Estimates from a network trained on simulations:

We ran ML-r2SCAN on a learned potential's paths on diffusion of interstitial Zn in Ni2RhZn4 (space group I4/mmm, #139) (path: the easiest) and found that its migration barrier is 0.5 eV.
We ran ML-r2SCAN+rVV10 on a learned potential's paths on V_Ba migration in Ba4TeSe3 (space group P-43m, #215) (ion charge: 2, path: the easiest) and found that its migration barrier is 0.9 eV.
When V_O migration in double perovskite barium nickel tungstate (ion charge: -2, path: the easiest) is calculated with ML-r2SCAN+U on a learned potential's paths, the migration barrier is 1.5 eV.
When H migration by the vacancy mechanism in C13H16Cl3NO7 (space group P-1) (charge: 2, path: the easiest) is calculated with ML-HSE06 on a learned potential's paths, the migration barrier is 0.7 eV.
We ran ML-HSE06 on a learned potential's paths on Va_O migration in VOCl3 (space group Pnma, #62) (ion charge: -2, path: the easiest) and found that its migration barrier is 0.8 eV.
When V_Zr migration in CsRbZrTe3 (space group P21/c, #14) (ion charge: 1, path: the easiest) is calculated with ML-HSE06 on a learned potential's paths, the migration barrier is 1.1 eV.
We ran ML-r2SCAN on a learned potential's paths on diffusion of interstitial Ni in Ni3InGe2 (space group P4/mmm, #123) (path: the easiest) and found that its migration barrier is 0.5 eV.
We ran ML-r2SCAN on a learned potential's paths on Va_V migration in TiVGaN (space group P63mc, #186) (path: the easiest) and found that its migration barrier is 3.2 eV.
When diffusion of interstitial Li in LiNbO3 (lithium niobate) (space group R3c, #161) (ion charge: 1, path: the easiest) is calculated with ML-r2SCAN on a learned potential's paths, the migration barrier is 0.8 eV.
We ran ML-r2SCAN+rVV10 on a learned potential's paths on V_O migration in Y2Cu2O5 (space group I41/amd, #141) (path: the easiest) and found that its migration barrier is 0.7 eV.
We ran ML-r2SCAN+rVV10 on a learned potential's paths on diffusion of interstitial Bi in Ti4Bi3Rh3Se10S3 (space group P213, #198) (ion charge: 1, path: the easiest) and found that its migration barrier is 0.6 eV.
We ran ML-r2SCAN+rVV10 on a learned potential's paths on diffusion of interstitial Sr in inverse perovskite Sr3GeO (space group Pnma, #62) (ion charge: 2, path: the easiest) and found that its migration barrier is 0.2 eV.